Calculated results with some random noise added

* wurtzite GaN, O substituting for N in the first coordination shell of O occupying one N site: approximate HSE06 binding energy of the 0 complex -0.23 eV
* C-type Y2O3, O interstitial in the first coordination shell of the O_i defect: approximate HSE06 (remark: O_i–O_i(-4) is lower with its parts further apart) transition level above valence band (-2/-4) 2.99 eV
* zinc-blende GaAs (F-43m), As_Ga-Te_As pair: approximate HSE06 binding energy (positive if they attract) (As_Ga(0) + Te_As(+1) → As_Ga–Te_As(+1)) 0.33 eV
* silicon, complex of substitutional zinc on the silicon sublattice and a silicon interstitial: approximate HSE06 (remark: Zn_Si–Si_i(0) has rearranged away from the named sites) charge-conserving binding energy for Zn_Si(-2) + Si_i(+2) → Zn_Si–Si_i(0) 3.54 eV
* α-quartz SiO2, As-on-Si substitution directly beside the F interstitial: approximate HSE06 (remark: F_i can rearrange into a lower defect) complex binding energy for total charge +1 -0.23 eV
* monoclinic ZrO2, Mg_Zr substitutional defect next to a single Ca atom replacing Zr: approximate HSE06 (remark: the host may rearrange around Ca_Zr–Mg_Zr(0); the host may rearrange around Ca_Zr(0)) neutral binding energy 0.94 eV
* alpha-Al2O3 (R-3c), 1NN complex of substitutional Y on the Al site with La on the Al sublattice: approximate HSE06 binding energy of the neutral pair 0.7 eV
* diamond, single As atom replacing C adjacent to P substituting for C: approximate HSE06 (remark: As_C–P_C(0) has rearranged away from the named sites; the host may rearrange around As_C–P_C(0); As_C–P_C(-1) has rearranged away from the named sites; the host may rearrange around As_C–P_C(-1)) (0/-1) level measured from the valence band maximum 3.65 eV
* SiGe (F-43m), Zn interstitial carrying total charge 0, ordered zinc-blende: approximate HSE06 migration barrier (in all three dimensions) 0.48 eV
* zinc-blende InP, O_i, q = 0: approximate r2SCAN kinetic barrier to long-range diffusion (in all three dimensions) 2.26 eV
* bixbyite In2O3, complex of F on the O site and the In vacancy: approximate HSE06 (remark: the host may rearrange around F_O–v_In(+1)) charge-conserving binding energy for F_O(+1) + v_In(0) → F_O–v_In(+1) 0.61 eV
* 3C-SiC, C atom occupying a Si site next to a vacancy on the Si site: approximate HSE06 (remark: C_Si–v_Si can rearrange into a lower defect; v_Si can rearrange into a lower defect) reaction energy gain for C_Si(0) + v_Si(-1) → C_Si–v_Si(-1) 0.34 eV
* HfZrO4 (Pc), one C atom in place of a host O atom in the first coordination shell of a single Al atom replacing Hf, an ordered alloy: approximate HSE06 pair binding energy for a Fermi level at the conduction band's bottom 0 eV
* HfSiO4 (I41/amd), vacancy of Hf next to a vacancy of O: approximate HSE06 depth of the 0/-2 level below the CBM 5.49 eV
* hexagonal La2O3 (P-3m1), nearest-neighbour pair of F on the O sublattice and the Hf_La substitutional defect: approximate HSE06 binding energy of the +2 complex -0.1 eV
* CdTe (F-43m), Au_i in the +1 charge state, zinc-blende: approximate HSE06 migration barrier (in all three dimensions) 0.28 eV
* β-Ga2O3, Ga interstitial beside Ca on the Ga site: approximate HSE06 complex binding energy with E_F at mid-gap 1.52 eV
* YOF (R-3m), Pd on interstitial sites carrying total charge +2, rhombohedral: approximate r2SCAN (remark: In r2SCAN the search met a form with two or more host atoms on other elements' sites, 2.6 eV under the path's top; The r2SCAN search in 96 sites also met a path whose top is at only about 2.2 eV) migration barrier (within the (0 0 1) plane) 2.91 eV
* diamond-cubic Ge, first-neighbour pair formed by P at a site normally held by Ge and Sb at a site normally held by Ge: approximate HSE06 binding energy (positive if they attract) (P_Ge(+1) + Sb_Ge(+1) + 2 e⁻ → P_Ge–Sb_Ge(0)) -0.39 eV
* ZnO, Ru(i), q = +3, wurtzite, unpaired electrons: 1: approximate r2SCAN (remark: The search reached its limit of time before it had tried every likely hop, so a lower path is likelier than usual) diffusion barrier (in all three dimensions) 1.1 eV
* monoclinic HfO2, complex of lanthanum replacing a hafnium atom and tin at a hafnium site: approximate HSE06 charge-neutral pair binding energy 0.65 eV
* bixbyite Sc2O3, +2 state of Mn atom at an interstitial site, unpaired electrons: 5: approximate r2SCAN migration barrier (in all three dimensions) 0.59 eV
* cubic ZnS, Na_Zn-V_S pair: approximate HSE06 fixed-charge binding energy for Na_Zn(-1) + v_S(+2) → Na_Zn–v_S(+1) 1.12 eV
* h-BN, C_N substitution next to O substituting for N: approximate HSE06 (remark: at or just beyond a band edge in HSE06) energy of the 0/-1 transition above the valence band top 6.24 eV